Surrogate-model predictions

| crystal | theory | remark | work of separation [J/m²] |
|---|---|---|---|
| P63/mmc Zn(0001) on P63mc CdSe(0001)A | ML-predicted r2SCAN+rVV10 | this method failed a lab check: work of separation | 0.6 |
| Cu2ZnSiTe4 (110) on a Ge (110) substrate | ML-predicted r2SCAN+rVV10 | - | 1.08 |
| RuAl (111) on a NiMnSb (111) substrate | ML-predicted r2SCAN+rVV10 | - | 5.72 |
| Ag2SO4 (011) on a Cu3TaSe4 (110) substrate | ML-predicted r2SCAN+rVV10 | - | 0.9 |
| BaZrO3 (100) on a CaNb2O4 (100) substrate | ML-predicted r2SCAN+rVV10 | - | 1.29 |
| HfIr3 (110) on a Ca3SnO (110) substrate | ML-predicted r2SCAN+rVV10 | this method failed a lab check: work of separation | 2.62 |
| Mo2C (010) on a LuPd (110) substrate | ML-predicted r2SCAN+rVV10 | - | 3.38 |
| TiSi (210) on a ZrGeO4 (001) substrate | ML-predicted r2SCAN+rVV10 | this method failed a lab check: work of separation | 1.51 |
| Ag3Sn (001) on a CaHBr (001) substrate | ML-predicted r2SCAN+rVV10 | this method failed a lab check: work of separation | 0.27 |
| CuAl (11-2) on an Y5Ge3 (10-10) substrate | ML-predicted r2SCAN+rVV10 | - | 2.84 |
| film of Rh (111) on caesium chloride-type RuSi (110) | ML-predicted r2SCAN+rVV10 | this method has passed no lab check, and failed one on pairs that react | 4.61 |
| YPd3 (100) on a ThGe (100) substrate | ML-predicted r2SCAN+rVV10 | - | 3.01 |
| P63/mmc Os(10-11) on C2/m Sr2Ru3O10(100) | ML-predicted r2SCAN+rVV10 | - | 2.32 |
| VH2 (111) on a RuAl (100) substrate | ML-predicted r2SCAN+rVV10 | - | 4.39 |
| Pm-3m CuAu3(100) on Fm-3m Co(110) | ML-predicted r2SCAN+rVV10 | - | 3.57 |
| LaYO3 (100) on a LaInO3 (100) substrate | ML-predicted r2SCAN+rVV10 | - | 2.68 |
| PtIn2 (110) on a HgF2 (110) substrate | ML-predicted r2SCAN+rVV10 | this method failed a lab check: work of separation | 2.17 |
| Ag (110) on an Y6WO12 (10-11) substrate | ML-predicted r2SCAN+rVV10 | this method failed a lab check: work of separation | 1.2 |
| Ca(001) on Ta2Si(112) (CuAl2 structure) | ML-predicted r2SCAN+rVV10 | this method has passed no lab check, and failed one on pairs that react | 2.18 |
| W5Si3 (101) on a Mo3Te4 (10-11) substrate | ML-predicted r2SCAN+rVV10 | - | 2.1 |
| film of Au (001) on andalusite-type Al2SiO5 (001) | ML-predicted r2SCAN+rVV10 | this method failed a lab check: a work of adhesion's change between two substrates | 0.68 |
| P63/mmc Pr(0001) on Fm-3m CaO(100) | ML-predicted r2SCAN+rVV10 | this method failed a lab check: work of separation | 0.88 |
| Pt (100) on a LaCuO2 (01-12) substrate | ML-predicted r2SCAN+rVV10 | this method failed a lab check: work of separation | 1.63 |
| YNi2 (111) on a Ca3VN3 (010) substrate | ML-predicted r2SCAN+rVV10 | this method failed a lab check: work of separation | 2 |
| TaO2 (100) on a CaMoO4 (112) substrate | ML-predicted r2SCAN+rVV10 | this method failed a lab check: work of separation | 1.22 |
| CaNb2O6 (010) on a Zn2PN3 (100) substrate | ML-predicted r2SCAN+rVV10 | - | 1.58 |
| film of W (110) on α-MoB-type MoB (110) | ML-predicted r2SCAN+rVV10 | this method has passed no lab check, and failed one on pairs that react | 4.73 |
| Ti5Te4 (110) on a monoclinic MoO2 (100) substrate | ML-predicted r2SCAN+rVV10 | - | 0.94 |
| F-43m BP(100) on Pm-3m SrTiO3(100) | ML-predicted r2SCAN+rVV10 | - | 2.46 |
| Ni3S2 (21-31) on a NiB (010) substrate | ML-predicted r2SCAN+rVV10 | - | 1.52 |
| SrPd5 (0001) on a TaC (100) substrate | ML-predicted r2SCAN+rVV10 | - | 2.93 |
| Cu2SnTe3 (010) on a HgIn (10-14) substrate | ML-predicted r2SCAN+rVV10 | - | 0.73 |